Estimates for ideal, clean interfaces

Formula  Functional  Remark  Ideal work of separation [J m-2]
P63/mmc Ta4AlC3(0001) on Pa-3 CuS2(110)  ML-r²SCAN+rVV10  -  4.34
NaI(100) covered by K2UO4(001)  ML-r²SCAN+rVV10  -  0.36
Fm-3m Ir2P(100) on I4/mmm Gd2BiO2(103)  ML-r²SCAN+rVV10  -  2.78
AgCd2GaS4(110) covered by MoGe2(101)  ML-r²SCAN+rVV10  this method failed a lab check: work of separation  1.33